Estimates, from a fitted model

compound | ML-estimated elastic constant C12 [GPa]
V7Ge, 125
Cd-Sn compound Cd2Sn, 36.7
dysprosium ruthenium oxide (Dy2Ru2O7), 140
Sr6YFe(AlO3)6, 76
Ce-Pb-Pt compound CePb5Pt, 41.4
Fe2.3Si0.7O4, 107
Ni-Co compound Ni0.4Co0.6, 140
YbY6VO13, 103
vanadium germanide (VGe2), 49.6
Ni-Mn-Al-Ta compound Ni3.04Mn0.22Al0.66Ta0.08 [Pm-3m, No. 221], 147
Sm2Mo2S7, 54
potassium chromium arsenide (K9CrAs4), 12.4
Al-Co-W-Mo compound Al0.8Co6.32W0.66Mo0.22, 162
gadolinium aluminum silicide (Gd3Al6Si8), 52
Mn0.98Mg0.009Ca0.001Sr0.01CO3, 95
Zn0.05Ga0.95 [Fm-3m], 37.7
Fe2.925Ca0.081Mg0.069Al1.9B0.12Si2.88O12, 110
gallium oxide (GaO), 100
Ca-Sn-Co compound CaSnCo [P-62m, No. 189], 22.9
Ca-Tl compound CaTl2, 30.0
CaHF, 38.5
Fe0.93Mn0.07 [Fm-3m], 116
Pt-Au compound Pt3Au, 227
Tb-Sm compound Tb0.6Sm0.4, 26.6
Hf-Zr compound Hf0.5Zr0.5, 73
strontium indium palladium oxide (SrIn2PdO5), 102
LiHoO2, 73
LiO1.67N0.2 [I4/mmm, No. 139], 32.5
Yb0.3Y0.7PO4, 25.2
Lu-Fe-In compound Lu8FeIn3, 42.0
B4.222N0.25O0.75, 123
potassium rubidium chloride (K0.29Rb0.71Cl), 7.0